# A fitted model's guesses (not simulated directly)

[ML-HSEsol] Al15GeTe8S16 (No. 8): estimated electronic band gap = 1.4 eV
[ML-HSE] GeO(SO4) (No. 2): estimated electronic band gap = 5.3 eV
[ML-HSE] Ti2Mn4FeAs3O20 (No. 14): estimated electronic band gap = 2.3 eV
[ML-HSE] NbCr3Ge2O9 (No. 5): estimated electronic band gap = 2.1 eV
[ML-HSE] Hf8Ti6Cr2C5N3 (No. 146): estimated electronic band gap = 0.0 eV
[ML-HSE] Na2Ta2Fe3Mo2O16 (No. 156): estimated electronic band gap = 1.4 eV
[ML-DD-RSH-CAM with spin-orbit coupling] Sr3Al4O9 (No. 2): estimated electronic band gap = 7.7 eV
[ML-DD-r2SCANH with spin-orbit coupling] Zn3BeSe4 (No. 215): estimated electronic band gap = 3.4 eV
[ML-HSE] PtTiSe4 (P2/m): estimated electronic band gap = 0.2 eV
[ML-HSE] Ba3CeCrS6 (No. 167): estimated electronic band gap = 2.3 eV
[ML-HSE06+D3] W7TeF48 (Immm): estimated electronic band gap = 5.9 eV
[ML-HSE] Ti5Co4Zn (No. 123): estimated electronic band gap = 0.0 eV
[ML-HSE] Ca4V2O9 (No. 166): estimated electronic band gap = 3.9 eV
[ML-HSE] CaIn(AlO3)2 (No. 148): estimated electronic band gap = 0.0 eV
[ML-HSE] Cs3Ni(AsO4)(CO3) (No. 11): estimated electronic band gap = 5.1 eV
[ML-HSE] Sr2SnGeS4 (No. 166): estimated electronic band gap = 1.6 eV
[ML-HSE] PbV16S24 (No. 162): estimated electronic band gap = 0.5 eV
[ML-HSE] LiAgGa2Se4 (No. 82): estimated electronic band gap = 2.2 eV
[ML-DD-r2SCANH with spin-orbit coupling] SrCaCuO3 (No. 44): estimated electronic band gap = 3.3 eV
[ML-HSE] Ca4ZnO5 (I4): estimated electronic band gap = 4.9 eV
[ML-HSE] Tl2Sr2Pb2Mn3Ge4S16 (No. 122): estimated electronic band gap = 2.9 eV
[ML-HSE] Zr3Ti2At8C10N12 (P-1): estimated electronic band gap = 1.5 eV
[ML-HSE] FrAg2CrCl6 (No. 146): estimated electronic band gap = 3.2 eV
[ML-HSE] MgBe3Cd4Se4S4 (No. 225): estimated electronic band gap = 2.1 eV